Estimates, from a fitted model

ML-estimated band gap [electron volts]
Mg0.32Mn0.68SiN2 3.72
CsZn4In5Te10.8S1.2 1.65
In0.97Mg0.03C 1.41
AgCd2AlTe4 1.63
Co2B1.8S0.2O5 3.49
YbCd2As2 0.66
MgNd2Si2O8 6.48
Ga1.7Sb0.3Te0.15 0.73
Gd0.8Tb0.2In3S6 1.24
LiSrN 1.41
Li2Ca5W3O15 3.84
Ge1.95Sn0.05Sb2Te5 0.50
Lu2Co(SO4)2(TeO3)2 3.54
Ta2Mn0.04Co0.96N0.1O5.85 3.05
K4Ba9Sn6PbO20 2.89
Na0.8K0.2I (space group Fm-3m) 5.57
Mg2BaAs2 1.55
Cs2KNCl6 2.78
Hf0.98Ag0.02O2 5.63
Cs3Sn0.6Zr1.4P5S18 2.59
Ag1.372Cu0.588Zn0.99Ge0.28Si0.74Se4 1.93
Rb2SnI3Cl3 1.91
K2Ba4Zn3Te6S2 2.22
Rb2PtO18Br6 2.73